None of the values below was calculated or measured; each is a machine-learned estimate of what the named method would yield. Some random noise has been added.

Our ML-predicted HSE06 hybrid DFT estimate of the binding energy (positive if they attract) (between neutral defects) for a Sb–Si defect pair (Sb_B–Si_N) in zincblende BN is 4.5 eV.
Entry for Fe(110) in contact with La-ended La2SiO5(010) across an interface containing a sheet density of 6.5e14 H atoms per cm² (remark: this method failed a lab check: a work of adhesion's change between two substrates): ML-predicted r²SCAN+rVV10 work of separation = about 1.3 J/m².
If you need the capture energy (drop in energy on adding one neutral interstitial to the neutral cluster) for the Nb_i defect added to a cluster of two Al substituted next to a vacancy in elemental silicon (Si), ML-predicted HSE06 hybrid DFT gives 2.6 eV.
ML-predicted r²SCAN+rVV10 puts the relaxed work of separation (impurity left on the energetically preferred surface) for an interface holding 2.9 N atoms per square nanometre between Co(0001) and PtCoO2(01-12) (remark: this method has passed no lab check, and failed one on pairs that react) at 2.1 J/m².
Checked the ML-predicted HSE06 hybrid DFT capture energy (drop in energy on adding one neutral interstitial to the neutral cluster) for diamond-cubic Ge (Fd3̄m, no. 227) containing an interstitial Pt atom attached to a cluster of three Se substituted next to a vacancy and got 1.8 eV.
Turning to the Tiᵢ–Cᵢ complex in germanium (Ge), the ML-predicted HSE06 hybrid DFT pairing energy for neutral defects (positive if bound) amounts to 2.50 eV.
We report the ML-predicted r2SCAN meta-GGA bulk-to-interface transfer energy (dopant energy at the best interface site minus that in the semiconductor) for Se on the Ge sublattice at the interface that Ge(111) forms with Y (remark: an idealized interface) as -3.3 eV.
At the ML-predicted r2SCAN meta-GGA level, the best-site segregation energy for a substitutional As atom sitting between the GdSi2 (ThSi2 type) film and the Si(110) surface (remark: an idealized interface) is about -1.3 eV.
ML-predicted HSE06 hybrid DFT predicts the pair binding energy for neutral pair from neutral constituents (energy cost of separating the pair) for a phosphorus–chlorine defect pair (P_S–Cl_i) in molybdenite (MoS2) (P63/mmc) to be 2.0 eV.
The interfacial work of separation (both surfaces relaxed, impurity retained by the one that binds it more strongly) that ML-predicted r2SCAN meta-GGA assigns to a layer of Mo(110) on a substrate of Mo-ended Mo2B(001) with H at 0.11 monolayer coverage sandwiched between them (remark: not checked against measurements) is 4.9 J/m².
